{"formula": "body-centered cubic Ni", "case": "isolated W impurity", "xc": "ML-r²SCAN", "solution energy relative to the elemental solute [eV]": 0.05}
{"formula": "rhombohedral Al₇Se₁₀", "sg": "R32", "case": "V_Se center", "xc": "ML-r2SCAN+rVV10 with HSE06 band edges", "remark": "further charges may be stable", "transition level ε(0/1-) measured from the VBM [eV]": 2.16}
{"formula": "GaAs/GaAs0.625Sb0.375 on InP(001)", "xc": "ML-HSE06 + SOC", "remark": "this method failed a lab check", "valence band offset (GaAs relative to GaAs₀.₆₂₅Sb₀.₃₇₅) [eV]": -0.18}
{"formula": "Li5AgS3", "sg": "C2/c", "xc": "ML-r²SCAN", "hole effective mass [m_e]": 1.03}
{"formula": "interface of InP₀.₂₅As₀.₇₅ with In₀.₁₈₇₅Al₀.₈₁₂₅As₀.₃₇₅Sb₀.₆₂₅, pseudomorphic on InAs(001)", "xc": "ML-HSE06 + SOC", "remark": "this method failed a lab check", "valence band offset (InAs₀.₇₅P₀.₂₅ relative to In₀.₁₈₇₅Al₀.₈₁₂₅As₀.₃₇₅Sb₀.₆₂₅) [eV]": -0.18}
{"formula": "rhombohedral RaCO₃", "sg": "R3̄c", "case": "(112̄0) surface plane", "xc": "ML-r²SCAN", "VBM depth below vacuum [eV]": 5.04}
{"formula": "interface of Cd₀.₃₁₂₅Zn₀.₆₈₇₅Se with Al₀.₈₇₅In₀.₁₂₅P, pseudomorphic on Zn₀.₈₇₅Cd₀.₁₂₅Se(001)", "xc": "ML-HSE06 + SOC", "remark": "this method failed a lab check", "conduction band offset (In₀.₁₂₅Al₀.₈₇₅P relative to Zn₀.₆₈₇₅Cd₀.₃₁₂₅Se) [eV]": 0.11}
{"formula": "interface of Cd₀.₂₅Mg₀.₇₅S₀.₃₇₅Se₀.₃₁₂₅Te₀.₃₁₂₅ with In₀.₂₅Ga₀.₇₅As₀.₃₁₂₅Sb₀.₆₈₇₅, pseudomorphic on In₀.₃₁₂₅Ga₀.₆₈₇₅As(110)", "xc": "ML-HSE06 + SOC", "remark": "this method failed a lab check", "conduction band offset (In₀.₂₅Ga₀.₇₅As₀.₃₁₂₅Sb₀.₆₈₇₅ relative to Cd₀.₂₅Mg₀.₇₅S₀.₃₇₅Se₀.₃₁₂₅Te₀.₃₁₂₅) [eV]": -0.24}